Estimates for ideal, clean interfaces

crystal  method  separation work [J m⁻²]
P4/nmm ZrSiSe (001) on P4/mmm TiAl (110)  surrogate r2SCAN+rVV10  1.34
R-3m MgCN2 (01-12) on P41212 SiO2 (001)  surrogate r2SCAN+rVV10  1